Learned estimates of DFT results for real and hypothetical materials (not first-principles results).

[ML-DFT-r2SCAN] Pt3Zn on c-BN(001): energy per unit interface area = 4.3 J m⁻²
[ML-DFT-r2SCAN] SiGe(110)/Sn interface: energy per unit interface area = 0.5 J m⁻²
[ML-DFT-r2SCAN] 3C-SiC(100)/Ni₂Ge interface: energy per unit interface area = 1.4 J m⁻²
[ML-DFT-r2SCAN] diamond(100)/VGe interface: energy per unit interface area = 3.8 J m⁻²
[ML-DFT-r2SCAN] BeTe(001)/NbPtSi interface: energy per unit interface area = 1.5 J m⁻²
[ML-DFT-r2SCAN] AlGaAs₂(110)/NbIr interface: energy per unit interface area = 0.9 J m⁻²
[ML-DFT-r2SCAN] BP(001)/Ba interface: energy per unit interface area = -1.1 J m⁻²
[ML-DFT-r2SCAN] InGaAs₂(110)/Sc₃FeC₄ interface: energy per unit interface area = -0.1 J m⁻²